Rough figures, taken from calculations and perturbed at random

At the approximate HSE06 level, a defect pair of Si incorporated on the In sublattice and Sn incorporated on the In sublattice in CuAu-type InGaAs₂ (ordered alloy phase) shows a binding energy (positive if they attract) (between neutral defects) of -0.01 eV.

According to approximate HSE06, a defect pair of a substitutional In impurity and a substitutional Sn impurity in diamond-cubic germanium has a binding energy (positive if they attract) (Fermi level at mid-gap) of -0.06 eV.